Approximate values from a learned model for possibly hypothetical materials (not calculations)

Calculations on amorphous 71ZnO–29Ga2O3 (mol%) with ML-r2SCAN+rVV10 (remark: a learned potential made the glass) yield a ΔE_f of -1.78 eV/atom.
Calculations on K6Sr2MgCdS7 (P-1) with ML-r2SCAN+rVV10 yield a predicted bandgap of 2.86 eV.